{"compound": "WC(10-10) (P-6m2) contact to ZnS(100) (F-43m)", "method": "ML-r²SCAN+rVV10 with HSE06 band edges", "remark": "this method failed a lab check", "electron barrier [eV]": 1.95}
{"compound": "interface of GaAs1−xSbx (x = 0.125) with AlAs1−xSbx (x = 0.375) grown on GaAs0.875Sb0.125(001)", "method": "ML-HSE06+SOC", "remark": "this method failed a lab check", "electron barrier from the first layer into the second [eV]": 0.24}
{"compound": "orthorhombic K2Rb2AgCl5", "space_group": "Ama2", "method": "ML-DFT-r2SCAN", "mean electron effective mass [m_e]": 0.53}
{"compound": "tetragonal MgNi2RhN", "space_group": "P4/mmm", "method": "ML-DFT-r2SCAN", "phonon-limited resistivity at 300 K [μΩ cm]": 27.7}